# Learned estimates of DFT results for known or invented materials

We ran ML-r²SCAN on the (110) surface of Ge3TiO8 in Immm and found that its surface energy is 1.00 J/m2.
We ran ML-r2SCAN+rVV10 on the HfN(100)–1L-Bi$_2$Se$_3$ interface and found that its unrelaxed separation energy per unit area is 2.18 J/m2.
We ran ML-HSE on triclinic Ce3 Nb5 O24 Pr3 Ta5 in P-1 (remark: 4f levels left out) and found that its predicted band gap is 1.09 eV.
We ran ML-r²SCAN on Hf3Zr9Fe2Co6Si16 in P-6m2 and found that its incompressibility is 167 GPa.